## orthorhombic SrPdZn<sub>3</sub> (space group Pcca, no. 54)
ML-DFT (r2SCAN) results
interband contribution to ε<sub>2</sub> at 1 eV: 39.0

## rhombohedral Sc<sub>4</sub>Cr<sub>2</sub>RuBi (space group R-3m, no. 166)
ML-DFT (r2SCAN) results
reflection dip wavelength λ<sub>dip</sub>: 508 nm